A fitted model's guesses for materials that may not exist (not first-principles results)

ML-r²SCAN+rVV10 run on Ag2AsRbS4 (I222) finished: electron effective mass for density of states calculations = 0.47 mₑ
ML-r²SCAN+U+rVV10 shifted to the HSE06 gap run on Cl9Cs3Fe2 (P63/mmc) finished: real part of the refractive index for E ∥ c at 589 nm = 1.90